However they are worded, all statements below give machine-learned estimates of the named method's results, not calculations or measurements. Some random noise has been added.

Result for a complex of substitutional Te on the P site and Cl on the P sublattice at nearest-neighbour separation in InP, estimated HSE06 level, pair binding energy (energy of the isolated neutral defects minus that of the neutral pair): -0.1 eV.
In this work, the neutral binding energy (referenced to the two isolated neutral defects, positive if pairing is favoured) for one Mn atom in an interstitial position and a single Ge atom replacing Zn in adjacent positions in the ZnS lattice at the estimated HSE06 level is 1.8 eV.
According to estimated HSE06, the association energy (energy released on pairing, with all species neutral) for ZrSiO4 (I41/amd) with the Ni_i defect sitting right next to the Au_i defect equals 3.17 eV.
In the estimated HSE06 description of an extra Ru atom between lattice sites and vanadium on the Zn sublattice side by side in ZnO (P63mc) (remark: all defects neutral), the defect-defect binding energy is 1.99 eV.
According to estimated HSE06, the defect binding energy (pair and separate parts all uncharged, positive means bound) for the nearest-neighbour pair of the Cd_Si substitutional defect and Sc at a site normally held by Si in α-quartz SiO2 equals 0.16 eV.
When Sb substituting for Te immediately neighbouring substitutional Br on the Te site in zinc-blende ZnTe is treated with estimated HSE06, the neutral-pair binding energy (positive when the pair is more stable than its separate neutral parts) is 1.48 eV.
Note on the H_As substitutional defect and vanadium at an interstitial site side by side in zinc-blende GaAs: neutral complex binding energy with estimated HSE06 is about 2.1 eV.
Checked the estimated HSE06 binding energy (separated minus paired, all defects neutral) for an extra C atom between lattice sites adjacent to Ni at an interstitial site in SnO2 and got about 1.9 eV.
Property: binding energy (energy released when two neutral defects form a neutral pair); system: the nearest-neighbour pair of one Si atom in place of a host O atom and an extra Fe atom between lattice sites in monoclinic HfO2; estimated HSE06 value: about 2.7 eV.
Estimated defect binding energy (pair and separate parts all uncharged, positive means bound) for interstitial N and an interstitial Pt atom in adjacent positions in the SiC (F-43m) lattice (estimated HSE06): 2.5 eV.
As for C at a site normally held by O directly beside Pd occupying one Al site in θ-Al2O3, the defect binding energy (pair and separate parts all uncharged, positive means bound) with estimated HSE06 comes out at about 0.9 eV.
Going by estimated HSE06, the neutral-pair binding energy (positive when the pair is more stable than its separate neutral parts) for a pair of adjacent defects in bulk 2H-WS2 comprising one P atom in place of a host W atom and vanadium at an interstitial site should be about 3.3 eV.
Result for one Cu atom in an interstitial position in the first coordination shell of Ga at a site normally held by Cu in Cu2O, estimated HSE06 level, binding energy (energy released when two neutral defects form a neutral pair): about 0.72 eV.
For the pair binding strength (energy by which the neutral pair lies below its separate neutral constituents) for the first-neighbour pair formed by a single Zn atom replacing Mo and an adsorbed O atom in monolayer MoSe2, the estimated HSE06 value is about 1.3 eV.
Within estimated HSE06, the binding energy (cost of moving the two defects far apart, all species neutral) for Ta at an interstitial site as a nearest neighbour of Cr occupying one W site in bulk 2H-WS2 comes to 1.2 eV.
Property: pair binding energy (neutral charge states, negative if unbound); system: an extra N atom between lattice sites with a vacancy on the O sublattice as its nearest neighbour in HfZrO4 (Pc); estimated HSE06 value: 6.5 eV.
For reference, the estimated HSE06 pair binding energy for the Pt interstitial and P occupying one Ti site on neighbouring sites in tetragonal SrTiO3 (remark: all defects neutral) is 1.95 eV.
